Task: estimate the ML-r2SCAN result for NaTa3O8 in Ibam.
Answer: electron polaron effective mass 2.1 m₀